Learned estimates of DFT results for known or invented materials (not simulated directly).

crystal  space group  method  elastic modulus c11 [GPa]
tetragonal LaSc2Sb3  I4/mmm  ML-r2SCAN+rVV10  116
orthorhombic Y3AsSe2  Immm  ML-DFT-r2SCAN  169
rhombohedral YHfIr2Au2  R-3m  ML-DFT-r2SCAN  267
orthorhombic CaMgNi2In4  Amm2  ML-DFT-r2SCAN  106
tetragonal BiHgPdAu  I-4m2  ML-DFT-r2SCAN  115
HoRu2Zn2  I4/mmm  ML-DFT-r2SCAN  167
trigonal YLaTeO6  P-31c  ML-DFT-r2SCAN  237
SrCuYSe3  P21/m  ML-r2SCAN+rVV10  88
orthorhombic Ca3Co2O4Cl2  Pmma  ML-r2SCAN+U  157
Nb4GaAlC2  P-6m2  ML-DFT-r2SCAN  327
orthorhombic SbB5O7(OH)2  C222_1  ML-DFT-r2SCAN  146
Y2WRu5B2  P4/mbm  ML-DFT-r2SCAN  368
monoclinic neodymium niobate (NdNbO4)  P2_1/c  ML-DFT-r2SCAN  218
TaAl2Ru  F-43m  ML-DFT-r2SCAN  223
CaLuF5  Pbcm  ML-DFT-r2SCAN  165
trigonal KSn2Ge3  P3_212  ML-DFT-r2SCAN  74
tetragonal Mn3In6Cu3MoSe13  I-4m2  ML-r2SCAN+rVV10  82
monoclinic LaGaAl2S6  C2/c  ML-r2SCAN+rVV10  70
trigonal YCaZn11  P-31m  ML-DFT-r2SCAN  145
monoclinic Ag2NbF8  C2/m  ML-r2SCAN+rVV10  81
Pd5Ga  P41  ML-DFT-r2SCAN  231
La2Ni4AlGe3  P-4m2  ML-DFT-r2SCAN  194
Y8Ga4Te6Se  P63/mmc  ML-DFT-r2SCAN  119
Ag5Zn4Ga2  C2/m  ML-DFT-r2SCAN  130